| Crystal | Symmetry | Method | Refractive index at long wavelengths |
|---|---|---|---|
| BaBPO5 | C2/m | ML-r2SCAN shifted to the HSE06 gap | 1.65 |
| AgY3O2(PO4)2 | P1 | ML-r2SCAN shifted to the HSE06 gap with spin–orbit coupling | 1.81 |
| Sr2Lu2O5 | Ima2 | ML-r2SCAN shifted to the HSE06 gap | 1.86 |
| Lu3Co3SnRuSeO12 | Pc | ML-r2SCAN+U shifted to the HSE06 gap | 2.30 |
| Ti3Se5(SeH)2 | C2/m | ML-r2SCAN+rVV10 shifted to the HSE06 gap | 3.40 |
| Sr2HfMgSn2O9 | Pm-3m | ML-r2SCAN shifted to the HSE06 gap | 1.89 |
| TiTcRuSb | F-43m | ML-r2SCAN shifted to the HSE06 gap | 4.74 |
| Rb2ScPuO6 | Fm-3m | ML-r2SCAN shifted to the HSE06 gap | 2.28 |